Estimates, from a fitted model

For each compound: ML-estimated formation enthalpy [eV/atom]; ML-estimated volume per atom V₀ [Å³ per atom]
UNi5 is -0.25 13.20
Ge3Pu5 is -0.70 23.8
Li4ThO5 (I4/m) is -2.66 10.64
PuC2 is -0.21 14.22
ThIn4Ni is -0.41 22.6
NpAl2Pt5 is -0.94 16.19
PuSiO4 is -3.34 12.43
Ta0.9Np0.1 is -0.02 18.92
UNiO4 is -2.61 12.05
U5Si3 is -0.38 20.7
NpO4 is -2.20 15.64
CuNp2Te6 (Immm) is -0.78 28.4